Q: What does ML-r2SCAN+rVV10 give for MoSeO [R3m]?
A: The conduction-band effective mass parallel to the ab plane is 0.77 m_0.

Task: estimate the ML-DFT (r2SCAN) result for NaScZn2I8 [#97].
Answer: conduction-band effective mass parallel to the ab plane 3.0 m_0

Task: estimate the ML-DFT (r2SCAN) result for CaAu2O4 [#141].
Answer: conduction-band effective mass parallel to the ab plane 0.97 m_0

Q: What does ML-DFT (r2SCAN) give for Sr3LuB9O18 [#176]?
A: The conduction-band effective mass parallel to the ab plane is 0.60 m_0.

Task: estimate the ML-DFT (r2SCAN) result for PmTiTaO6 [#102].
Answer: conduction-band effective mass parallel to the ab plane 3.6 m_0

Task: estimate the ML-r2SCAN+rVV10 result for Na6ICl5 [#156].
Answer: conduction-band effective mass parallel to the ab plane 0.42 m_0

Q: What does ML-r2SCAN+rVV10 give for Ag3TaO3S [#160]?
A: The conduction-band effective mass parallel to the ab plane is 0.46 m_0.

Task: estimate the ML-r2SCAN+U result for PbRhNbO6 [#163].
Answer: conduction-band effective mass parallel to the ab plane 0.88 m_0

Task: estimate the ML-DFT (r2SCAN) result for PdTiPt2Sb2 [#122].
Answer: conduction-band effective mass parallel to the ab plane 1.12 m_0

Q: What does ML-DFT (r2SCAN) give for KZn4Sb3O12 [#146]?
A: The conduction-band effective mass parallel to the ab plane is 0.32 m_0.

Q: What does ML-DFT (r2SCAN) give for CaTeC2 [#166]?
A: The conduction-band effective mass parallel to the ab plane is 0.50 m_0.

Q: What does ML-DFT (r2SCAN) give for Mg3SiO5 [#140]?
A: The conduction-band effective mass parallel to the ab plane is 0.42 m_0.

Task: estimate the ML-DFT (r2SCAN) result for RaF2 [#189].
Answer: conduction-band effective mass parallel to the ab plane 0.45 m_0

Task: estimate the ML-r2SCAN+U result for Ag6CrO5Br [#119].
Answer: conduction-band effective mass parallel to the ab plane 0.74 m_0

Q: What does ML-DFT (r2SCAN) give for CaYIO6 [#163]?
A: The conduction-band effective mass parallel to the ab plane is 0.72 m_0.

Q: What does ML-DFT (r2SCAN) give for Na3Sc3SnS8 [#166]?
A: The conduction-band effective mass parallel to the ab plane is 0.36 m_0.